Estimated by a model fitted to DFT

1. film of BaMgF₄(010) on Ba₃V₂O₈(01-12): ML-r²SCAN+rVV10 work of separation 0.93 J/m²
2. film of hexagonal NbN(10-10) on Ca₂Ta₂O₇(100): ML-r²SCAN+rVV10 (remark: this method failed a lab check: work of separation) work of separation 0.79 J/m²
3. film of K₃P(10-10) on Ag₂SO₄(001): ML-r²SCAN+rVV10 work of separation 0.87 J/m²
4. film of Ta₃Al₂C(100) on SiO₂(001) [I-42d]: ML-r²SCAN+rVV10 (remark: this method failed a lab check: work of separation) work of separation 2.78 J/m²
5. I4/m Nb4N5(100) on P6/mmm VB2(10-11): ML-r²SCAN+rVV10 work of separation 2.28 J/m²
6. film of Pt(111) on Nb₅Si₃(110): ML-r²SCAN+rVV10 work of separation 5.35 J/m²
7. film of tetragonal YSi₂(101) on HfH₂(112): ML-r²SCAN+rVV10 work of separation 2.03 J/m²
8. film of CsF(100) on AgScO₂(01-12): ML-r²SCAN+rVV10 work of separation 0.62 J/m²
9. film of Ti₂C(111) on YH₂(111): ML-r²SCAN+rVV10 work of separation 2.68 J/m²
10. film of Ti₂N(111) on Hf₃Al₃C₅(0001): ML-r²SCAN+rVV10 work of separation 3.06 J/m²
11. Fm-3m HgF2(110) on Pnma GdScO3(100): ML-r²SCAN+rVV10 work of separation 2.5 J/m²
12. film of rhombohedral InSe(0001) on SnS₂(0001): ML-r²SCAN+rVV10 work of separation 0.2 J/m²